Estimated by a model fitted to DFT

At the ML-estimated r²SCAN+rVV10 level, orthorhombic TiSi(001) on an enargite Cu3AsS4(010) substrate (remark: this method failed a lab check: work of separation) shows an interfacial work of separation of 2.18 J/m².

According to ML-estimated r²SCAN+rVV10, P63/mmc Pm(0001) on Fm-3m SrCl2(111) (remark: this method failed a lab check: work of separation) has an interfacial work of separation of 0.54 J/m².

According to ML-estimated r²SCAN+rVV10, rhombohedral Sb(0001) on a monoclinic NbTe2(10-1) substrate has an interfacial work of separation of 0.25 J/m².

At the ML-estimated r²SCAN+rVV10 level, C40 TaGe2(10-10) on a tetragonal TiAlN2(001) [rock salt (100)] substrate shows an interfacial work of separation of 2.35 J/m².

At the ML-estimated r²SCAN+rVV10 level, Fm-3m Au(100) on Fd-3m ZnRh2O4(110) (remark: this method failed a lab check: work of separation) shows an interfacial work of separation of 1.93 J/m².

According to ML-estimated r²SCAN+rVV10, cubic PdCu3(110) on a monoclinic YTaO4(001) substrate (remark: this method failed a lab check: work of separation) has an interfacial work of separation of 1.16 J/m².

According to ML-estimated r²SCAN+rVV10, the Ta-terminated ε-TaN-structured TaN(0001)–Ir(111) interface (remark: this method has passed no lab check, and failed one on pairs that react) has an interfacial work of separation of 6.69 J/m².

At the ML-estimated r²SCAN+rVV10 level, hexagonal MoS2(0001) on a cubic Ge(111) substrate shows an interfacial work of separation of 0.47 J/m².

According to ML-estimated r²SCAN+rVV10, the Al-terminated Nb2AlC(0001)–Be(0001) interface (remark: this method has passed no lab check, and failed one on pairs that react) has an interfacial work of separation of 2.75 J/m².

At the ML-estimated r²SCAN+rVV10 level, orthorhombic TiSi(110) on an orthorhombic TiGe2(111) substrate shows an interfacial work of separation of 2.6 J/m².

According to ML-estimated r²SCAN+rVV10, I4/mmm Y2BiO2(001) on F-43m BeTe(100) (remark: this method failed a lab check: work of separation) has an interfacial work of separation of 1.81 J/m².

At the ML-estimated r²SCAN+rVV10 level, cubic Fe(111) on a cubic CoSi(111) substrate shows an interfacial work of separation of 3.74 J/m².

According to ML-estimated r²SCAN+rVV10, tetragonal CrO2(110) on a tetragonal VNi3(101) substrate has an interfacial work of separation of 3.98 J/m².

At the ML-estimated r²SCAN+rVV10 level, α-Ti3AlC2(0001) on a c-BN(100) substrate (remark: this method failed a lab check: work of separation) shows an interfacial work of separation of 5.07 J/m².

According to ML-estimated r²SCAN+rVV10, cubic MnS(100) on a tetragonal ZnF2(100) substrate has an interfacial work of separation of 0.75 J/m².

According to ML-estimated r²SCAN+rVV10, cubic RbGeI3(100) on a cubic BaZrO3(100) substrate has an interfacial work of separation of 0.62 J/m².

According to ML-estimated r²SCAN+rVV10, zinc-blende ZnTe(110) on an orthorhombic CaCl2(010) substrate has an interfacial work of separation of 0.67 J/m².

At the ML-estimated r²SCAN+rVV10 level, orthorhombic Sr2Ge(100) on a monoclinic Ta2O5(111) substrate shows an interfacial work of separation of 1.38 J/m².

According to ML-estimated r²SCAN+rVV10, rock-salt TbAs(100) on a tetragonal Hf3Te2(001) substrate has an interfacial work of separation of 0.44 J/m².

According to ML-estimated r²SCAN+rVV10, Pd(001) on BaO-ended BaSnO3(001) (cubic perovskite structure) (remark: this method failed a lab check: a work of adhesion's change between two substrates) has an interfacial work of separation of 1.01 J/m².

According to ML-estimated r²SCAN+rVV10, orthorhombic Rb2Se3(010) on an orthorhombic Sb2S3(101) substrate has an interfacial work of separation of 0.37 J/m².

At the ML-estimated r²SCAN+rVV10 level, C15 LuIr2(111) on a tetragonal TiGa3(001) substrate shows an interfacial work of separation of 4.22 J/m².

According to ML-estimated r²SCAN+rVV10, cubic LaMg2(100) on a tetragonal CdZnTe2(001) [zincblende (100)] substrate (remark: this method failed a lab check: work of separation) has an interfacial work of separation of 1.81 J/m².

At the ML-estimated r²SCAN+rVV10 level, cubic ZnS(110) on an orthorhombic La3TaO7(001) substrate shows an interfacial work of separation of 1.12 J/m².